Machine-learning estimates, not calculations

## Cmcm YSi(111) on P63/mmc PtSn(10-10)
estimated r2SCAN+rVV10 results
work of separation: 1.7 J/m²

## Ag(111) (Fm-3m)/YGe3(021) (Cmcm) stack
estimated r2SCAN+rVV10 results
work of separation: 1.71 J/m²

## PdTe(0001) (P6_3/mmc)/Bi2Ru2O7(110) (Fd-3m) stack
estimated r2SCAN+rVV10 results
work of separation: 1.59 J/m²

## IrF3(10-14) (R-3c)/SiO2(001) (I-42d) stack
estimated r2SCAN+rVV10 results
work of separation: 2.27 J/m²